ML-r2SCAN+D4 predicts that CaGaLiF₇ [P-1] has a bulk modulus B0 of 48.2 GPa.
ML-DFT-r2SCAN gives BeGeN₂ [Pna2₁] a bulk modulus B0 of 209 GPa.
ML-DFT-r2SCAN gives NiMn₂N [P6₃/mmc] a bulk modulus B0 of 152 GPa.
ML-DFT-r2SCAN gives In₈CoV₁₁ [P6₃/mmc] a bulk modulus B0 of 96 GPa.
ML-DFT-r2SCAN predicts that Sr₂Nb₃Si₆Ni₄Ge₂ [P-3] has a bulk modulus B0 of 119 GPa.
ML-DFT-r2SCAN predicts that CoVSb2 [P4/mmm] has a bulk modulus B0 of 91 GPa.
ML-DFT-r2SCAN predicts that ordered PaGa₂Si₂.₅Sn₀.₅ [P-1] has a bulk modulus B0 of 88 GPa.
ML-DFT-r2SCAN predicts that HgBa₂NaP₃ [P-1] has a bulk modulus B0 of 39.7 GPa.
ML-DFT-r2SCAN gives Au5GeSi [P4/mmm] a bulk modulus B0 of 125 GPa.
ML-DFT-r2SCAN gives Zr2TaPbSb2 [P63/mmc] a bulk modulus B0 of 108 GPa.
ML-r2SCAN+rVV10 predicts that Ba₃Fe₂O₆ [C2/m] has a bulk modulus B0 of 85 GPa.
ML-DFT-r2SCAN predicts that Cu₆LaCa₂ [P6/mmm] has a bulk modulus B0 of 63 GPa.